Surrogate-model predictions

[surrogate r²SCAN+rVV10] Rh(111) [Fm3̄m]/MoO₂(101̄) [P2₁/c] interface: work of separation = 2.32 J/m^2
[surrogate r²SCAN+rVV10] Cs₂PtC₂(112̄0) [P3̄m1]/BN(100) [F4̄3m] interface: work of separation = 1.28 J/m^2
[surrogate r²SCAN+rVV10] Pd₇Se₂(100) [P2₁/c]/Ta₂GaC(0001) [P6₃/mmc] interface: work of separation = 4.35 J/m^2
[surrogate r²SCAN+rVV10] LaSb(100) [Fm3̄m]/TiSi₂(010) [Cmcm] interface: work of separation = 1.7 J/m^2
[surrogate r²SCAN+rVV10] Hf₂Si(001) [I4/mcm]/TbNiSb(110) [F4̄3m] interface (remark: this method failed a lab check: work of separation): work of separation = 3.01 J/m^2
[surrogate r²SCAN+rVV10] Ba(110)/Si-terminated V₃Si(111) interface (remark: this method has passed no lab check, and failed one on pairs that react): work of separation = 1.85 J/m^2
[surrogate r²SCAN+rVV10] Tl(0001)/MoB(112) interface (remark: this method has passed no lab check, and failed one on pairs that react): work of separation = 1.63 J/m^2
[surrogate r²SCAN+rVV10] Mo₂C(101) [Pbcn]/SmRh(100) [Pm3̄m] interface: work of separation = 4.4 J/m^2